Estimated by a model fitted to DFT

Formula & Theory & Remark & Separation work [J m⁻²] \\
\hline
LaCuOS (102)/ZnSe (100) & estimated r2SCAN+rVV10 & - & 0.9 \\
BiTi$_{8}$O$_{7}$ (010)/BiOCl (001) & estimated r2SCAN+rVV10 & this method failed a lab check: work of separation & 0.6 \\
Fm-3m Ag(100) on P6/mmm TiB2(10-11) & estimated r2SCAN+rVV10 & - & 2.3 \\
In (110)/PbS (110) & estimated r2SCAN+rVV10 & this method failed a lab check: work of separation & 0.6 \\
YPd$_{3}$ (111)/NiSb (10$\bar{1}$0) & estimated r2SCAN+rVV10 & - & 2.2 \\
VH$_{2}$ (110)/Sb$_{2}$Te$_{2}$Se (0001) & estimated r2SCAN+rVV10 & this method failed a lab check: work of separation & 0.7 \\
CaMg$_{2}$As$_{2}$ (10$\bar{1}$1)/NdSe$_{2}$ (100) & estimated r2SCAN+rVV10 & - & 0.8 \\
Y$_{2}$O$_{3}$ (110)/cubic LaAlO$_{3}$ (110) & estimated r2SCAN+rVV10 & - & 1.7 \\